ML-r²SCAN predicts that the (0001) face of rhombohedral Ca2Rh3Au in R-3m has a work function Φ of 2.7 eV.
ML-r2SCAN+rVV10 predicts that amorphous Si-Al-Zr-W-O-N (cation ratio Si:Al:Zr:W = 45:24:21:10, N/(N+O) = 0.44) (remark: a learned potential made the glass) has a Young's modulus of 147 GPa.
ML-vdW-DF-cx predicts that La4V2CoAs2S8 in Cm has an estimated band gap Eg of 0.0 eV.
ML-r2SCAN+rVV10 gives amorphous bismuth boron silicon oxide (B/(Bi+B+Si) = 0.15, Si/(Bi+B+Si) = 0.07) (remark: a learned potential made the glass) a formation energy per atom of -1.6 eV per atom.
ML-r²SCAN gives rhombohedral Zn15Cd5Re8Sb8N24 in R-3c an enthalpy of formation of -0.1 eV per atom.
ML-HSE06 on a learned potential's paths gives Zn vacancy hopping in orthorhombic zinc aluminate (ZnAl2O4) in Imma (ion charge: 2, path: the easiest) a migration energy barrier of 0.3 eV.
ML-r²SCAN gives hexagonal TiZnAl in P-6m2 an enthalpy of formation of -0.4 eV per atom.
ML-HSE06 predicts that amorphous Ge18Se5S77 (remark: a learned potential made the glass) has an estimated electronic band gap ignoring tail states of 3.2 eV.
ML-r2SCAN+rVV10 with HSE06 band edges predicts that monolayer ZrS3 on ZrSiSe (remark: this method failed a lab check) has an Ec − EF at the interface of 0.3 eV.
ML-r²SCAN gives a neutral Ni monovacancy (V(Ni)) in hexagonal LaNiP in P6_3/mmc (Ni-rich regime) an E_f of 0.6 eV.
ML-r2SCAN+rVV10 with HSE06 band edges gives interstitial H (H(i)) in tetragonal digallium pentatelluride (Ga2Te5) in I4/m (at the allowed chemical potentials that minimize its formation energy) (remark: further charges may be stable) a defect formation energy with EF halfway between the VBM and CBM of 1.6 eV.
ML-r²SCAN gives RuMn on top of a-ZrO2 (remark: a learned potential made the glass) an unrelaxed work of separation of 2.2 J/m2.
ML-r2SCAN+rVV10 predicts that the (110) face of cubic Fr2NaLaBr6 in Fm-3m (from the bulk band edges) has an ionization potential of 7.2 eV.
ML-HSE06 predicts that the (010) face of triclinic FeSr6Li2O4Ta2·2H2O in P-1 (from the bulk band edges) has an ionization potential of 2.4 eV.
ML-r2SCAN+rVV10 predicts that monoclinic RbIn3S5 in P2/m (T/K = 300) has a kL (no isotope scattering) of 0.9 W/m-K.
ML-PBEsol predicts that cubic Mo3NiGe2C in Fd-3m has an enthalpy of formation of -0.2 eV per atom.